ML estimates for known or invented materials.

CoSi$_{2}$(111)/NiO(100) contact by ML-r2SCAN+rVV10 with HSE06 band edges (remark: this method failed a lab check) -> Φ$_{Bn}$ 2.30 eV